# A fitted model's guesses for real and hypothetical materials (not simulated directly)

At the ML-r²SCAN level, K2SnGe3O9 [P63/m] shows an average electron effective mass of 0.41 mₑ.
According to ML-r²SCAN, Rb4Pa3Ta5In2SnO27 [P-1] has an average electron effective mass of 15.2 mₑ.
At the ML-r2SCAN+U level, VF4 [Cmmm] shows an average electron effective mass of 12.5 mₑ.
According to ML-r2SCAN+rVV10, ordered Cs4Zn0.5Cd0.5As2 [R-3m] has an average electron effective mass of 0.33 mₑ.
At the ML-r2SCAN+rVV10 level, AuKCs2O2 [P4_2/mnm] shows an average electron effective mass of 0.84 mₑ.
According to ML-r2SCAN+rVV10, CsAg3HfS4 [P-43m] has an average electron effective mass of 0.35 mₑ.
According to ML-r2SCAN+rVV10, La3SrSbSe4 [P2_1] has an average electron effective mass of 0.49 mₑ.
According to ML-r2SCAN+U, Sr6MnIn(BO3)6 [P-1] has an average electron effective mass of 18.2 mₑ.
At the ML-r2SCAN+rVV10 level, BiMg4Li2SbTeSe2 [P4_2] shows an average electron effective mass of 0.30 mₑ.
According to ML-r2SCAN+U, BiNiCs2O6 [C2/c] has an average electron effective mass of 9.8 mₑ.
According to ML-r²SCAN, InTl3Br6 [Fm-3m] has an average electron effective mass of 0.55 mₑ.
According to ML-r2SCAN+rVV10, C11H16N2O4S [P2_1] has an average electron effective mass of 7.6 mₑ.
At the ML-r²SCAN level, Ag3Cs2F5 [C2/m] shows an average electron effective mass of 0.62 mₑ.
According to ML-r2SCAN+rVV10, Sc2K3SbSe6 [C2/m] has an average electron effective mass of 1.64 mₑ.
According to ML-r2SCAN+rVV10, Lu2SCl4 [Pnna] has an average electron effective mass of 1.18 mₑ.
According to ML-r²SCAN, CoFrCs2H6 [Fm-3m] has an average electron effective mass of 0.90 mₑ.
At the ML-r²SCAN level, Ga3Li2Na3F14 [P2_1] shows an average electron effective mass of 0.64 mₑ.
At the ML-r²SCAN level, LaTlF4 [C2/c] shows an average electron effective mass of 1.06 mₑ.
According to ML-r2SCAN+U, CaMnO4Se [R-3] has an average electron effective mass of 2.71 mₑ.
According to ML-r²SCAN, Ca2SrAsN [P4/mmm] has an average electron effective mass of 0.246 mₑ.
According to ML-r2SCAN+rVV10, ZrBaS3 [Cc] has an average electron effective mass of 0.41 mₑ.
According to ML-r2SCAN+rVV10, Au3H2F3As3S [P2_1/c] has an average electron effective mass of 0.59 mₑ.
According to ML-r2SCAN+rVV10, Sn2HgH6 [Ima2] has an average electron effective mass of 0.42 mₑ.
According to ML-r2SCAN+rVV10, Ag4CdRb2TeO7 [Ama2] has an average electron effective mass of 0.59 mₑ.
According to ML-r2SCAN+rVV10, TaVCl6 [C2/m] has an average electron effective mass of 3.3 mₑ.
According to ML-r2SCAN+rVV10, RbLiZnBr4 [P21] has an average electron effective mass of 0.41 mₑ.
According to ML-r2SCAN+rVV10, InCl2H [Immm] has an average electron effective mass of 0.45 mₑ.
At the ML-r2SCAN+U+rVV10 level, Ge12H18Fe3N4O18 [P-1] shows an average electron effective mass of 1.61 mₑ.
According to ML-r2SCAN+rVV10, Sn3RhF3 [R-3c] has an average electron effective mass of 0.62 mₑ.
At the ML-r2SCAN+rVV10 level, RbPSe2O [Immm] shows an average electron effective mass of 0.63 mₑ.
At the ML-r²SCAN level, UAc2O6 [Immm] shows an average electron effective mass of 5.3 mₑ.
At the ML-r2SCAN+U level, Fe2O(NO3)4 [C2] shows an average electron effective mass of 28 mₑ.